{"compound": "Ba6ZnN2", "space_group": "C2/m, #12", "method": "ML-r2SCAN", "intrinsic resistivity at 300 K [μΩ cm]": 115}
{"compound": "Ti47VBeGe47", "space_group": "Pm, #6", "method": "ML-r2SCAN", "intrinsic resistivity at 300 K [μΩ cm]": 77}
{"compound": "SiTi3N4", "space_group": "Cmmm, #65", "method": "ML-r2SCAN", "intrinsic resistivity at 300 K [μΩ cm]": 33.3}
{"compound": "Zr2Be2C3", "space_group": "P63/mmc", "method": "ML-r2SCAN", "intrinsic resistivity at 300 K [μΩ cm]": 26.4}
{"compound": "TbBiB4", "space_group": "P6/mmm, #191", "method": "ML-r2SCAN", "intrinsic resistivity at 300 K [μΩ cm]": 14.1}
{"compound": "PdTi4S8", "space_group": "C2/m", "method": "ML-r2SCAN", "intrinsic resistivity at 300 K [μΩ cm]": 117}
{"compound": "Ir2ZrSn", "space_group": "Fm-3m", "method": "ML-PBEsol+SOC", "intrinsic resistivity at 300 K [μΩ cm]": 71}
{"compound": "CaMgBi", "space_group": "I4/mmm, #139", "method": "ML-PBEsol+SOC", "intrinsic resistivity at 300 K [μΩ cm]": 55}
{"compound": "Y3AlCr4B7", "space_group": "Pm-3m, #221", "method": "ML-r2SCAN", "intrinsic resistivity at 300 K [μΩ cm]": 74}
{"compound": "Ba3In2SnBi6", "space_group": "P-3m1, #164", "method": "ML-PBEsol+SOC", "intrinsic resistivity at 300 K [μΩ cm]": 76}
{"compound": "BaLa4Te5", "space_group": "P-31c", "method": "ML-r2SCAN", "intrinsic resistivity at 300 K [μΩ cm]": 48}
{"compound": "Ba5Pd2", "space_group": "C2/c, #15", "method": "ML-r2SCAN", "intrinsic resistivity at 300 K [μΩ cm]": 143}
{"compound": "Bi2PdRh", "space_group": "C2/m, #12", "method": "ML-r2SCAN", "intrinsic resistivity at 300 K [μΩ cm]": 24.9}
{"compound": "Ba3SrSi3Ge", "space_group": "Pmmm, #47", "method": "ML-PBEsol", "intrinsic resistivity at 300 K [μΩ cm]": 104}
{"compound": "YRu2Si2", "space_group": "P21/m, #11", "method": "ML-r2SCAN", "intrinsic resistivity at 300 K [μΩ cm]": 36.6}
{"compound": "Sr2N", "space_group": "P-3m1, #164", "method": "ML-PBEsol", "intrinsic resistivity at 300 K [μΩ cm]": 13.2}
{"compound": "Mg2RbSb4", "space_group": "P-4m2, #115", "method": "ML-r2SCAN", "intrinsic resistivity at 300 K [μΩ cm]": 49}
{"compound": "BaCaNb4In2Mo4", "space_group": "P1, #1", "method": "ML-r2SCAN", "intrinsic resistivity at 300 K [μΩ cm]": 98}
{"compound": "As3P2S", "space_group": "Immm, #71", "method": "ML-PBEsol", "intrinsic resistivity at 300 K [μΩ cm]": 15.9}
{"compound": "V6IrAl", "space_group": "Pm-3, #200", "method": "ML-PBEsol", "intrinsic resistivity at 300 K [μΩ cm]": 55}
{"compound": "LuGa2Hf", "space_group": "Cmcm, #63", "method": "ML-r2SCAN", "intrinsic resistivity at 300 K [μΩ cm]": 36.1}
{"compound": "La2Au3Si5", "space_group": "Cmmm, #65", "method": "ML-r2SCAN", "intrinsic resistivity at 300 K [μΩ cm]": 37.3}
{"compound": "La2AuAl7", "space_group": "P4mm, #99", "method": "ML-r2SCAN", "intrinsic resistivity at 300 K [μΩ cm]": 29.5}
{"compound": "Tb5SeS5", "space_group": "C2/m, #12", "method": "ML-r2SCAN", "intrinsic resistivity at 300 K [μΩ cm]": 28.0}
{"compound": "Cu5Ga2", "space_group": "C2/c, #15", "method": "ML-r2SCAN", "intrinsic resistivity at 300 K [μΩ cm]": 7.4}
{"compound": "Ag2SbSe", "space_group": "P4/mmm, #123", "method": "ML-PBEsol", "intrinsic resistivity at 300 K [μΩ cm]": 20.3}
{"compound": "Ru3Ga5", "space_group": "Cmcm", "method": "ML-r2SCAN", "intrinsic resistivity at 300 K [μΩ cm]": 44.1}
{"compound": "Ag2AuZn6", "space_group": "C2/m", "method": "ML-r2SCAN", "intrinsic resistivity at 300 K [μΩ cm]": 8.1}
{"compound": "Sm3In2Al4", "space_group": "C2/m, #12", "method": "ML-r2SCAN", "intrinsic resistivity at 300 K [μΩ cm]": 35.4}
{"compound": "Ba3Al11", "space_group": "P213, #198", "method": "ML-r2SCAN", "intrinsic resistivity at 300 K [μΩ cm]": 61}
{"compound": "Os5Pt3", "space_group": "P4/mmm, #123", "method": "ML-PBEsol", "intrinsic resistivity at 300 K [μΩ cm]": 12.9}
{"compound": "Ga2Ag6Ir3Pt9", "space_group": "P4/mmm, #123", "method": "ML-PBEsol", "intrinsic resistivity at 300 K [μΩ cm]": 14.8}